ML WSSe (S side down)/IrO2(110); ML-r2SCAN+rVV10; unrelaxed work of adhesion 0.54 J/m2